Compound	Space group	System	Theory	Remark	Result
ZrO₂ covered by Ru₃Mo	-	-	ML-r2SCAN	a learned potential made the glass	unrelaxed W_sep 2.34 J/m^2
Cs₃SmCr₂Ge₂Sb₃	R3m	neutral vacant Cs site, at the Cs-rich extreme	ML-r2SCAN	-	formation energy 1.62 eV
AlTm3Sc4O12	R-3	-	ML-r2SCAN	-	κ_L (avg., isotopically pure, 300 K, r2SCAN-BTE) 8.2 W/m·K
Er₂MgTe₄W₂Se₆	Fd3̄m	-	ML-r²SCAN+rVV10	-	rigidity modulus 19.1 GPa
melt-quenched amorphous SiO₂–Al₂O₃–CaO (58.9 mol% SiO₂, 22.7 mol% Al₂O₃, 18.4 mol% CaO)	-	-	ML-r²SCAN+rVV10	a learned potential made the glass	formation energy per atom -3.13 eV per atom
Y₂MgO₂Se₂	R3̄m	-	ML-HSE06 with spin-orbit coupling	-	predicted E_gap 3.25 eV
FeAl₆ (001) on an InGaO₃ (0001) substrate	-	-	ML-r²SCAN+rVV10	this method failed a lab check	work of interfacial separation 2.51 J/m^2
RaInAsO	P6₃mc	(0001)-oriented surface, from the bulk band edges	ML-r2SCAN	-	VBM depth below vacuum 3.19 eV
GdAuAl₄Ge₂	R3̄m	-	ML-r2SCAN	-	rigidity modulus 54 GPa
Na₃CaTaV₃O₁₂	I4/mmm	-	ML-r²SCAN+rVV10, from the Fermi surface	-	average Drude plasma frequency 1.60 eV
La4Mg5Ni2	P2/m	-	ML-r2SCAN	-	intraband plasma frequency 2.76 eV
fcc Sc	-	isolated Ir solute atom	ML-r2SCAN	-	E_sol relative to the pure solute element -1.87 eV